Rough figures, taken from calculations and perturbed at random

- AlN, pair made of a nitrogen monovacancy and hafnium incorporated on the aluminum sublattice: approximate HSE06 association energy (isolated defects minus complex) for p-type limit, E$_F$ = E$_v$ -1.83 eV
- α-quartz SiO2 (P3221), Hf on Si's site next to Hf on Si's site: approximate HSE06 (0/−1) CTL above the VBM 7.37 eV
- baddeleyite-type HfO$_2$, pair made of interstitial hydrogen and barium incorporated on the hafnium sublattice: approximate HSE06 (remark: the host may rearrange around Ba_Hf–H_i(+1)) (+1/−1) CTL above the VBM 1.18 eV
- 3C-SiC (F-43m), B on C's site next to P on Si's site: approximate HSE06 (+1/0) CTL above the VBM 0.13 eV
- GaN, pair made of a gallium monovacancy and carbon incorporated on the gallium sublattice: approximate HSE06 (−1/−2) CTL below the CBM 1.5 eV
- β-Ga$_2$O$_3$ (#12), pair made of tin incorporated on the gallium sublattice and beryllium incorporated on the gallium sublattice: approximate HSE06 association energy (isolated defects minus complex) for Be$_{\mathrm{Ga}}^{0}$ + Sn$_{\mathrm{Ga}}^{+1}$ ⇌ (Be$_{\mathrm{Ga}}$-Sn$_{\mathrm{Ga}}$)$^{+1}$ 0.5 eV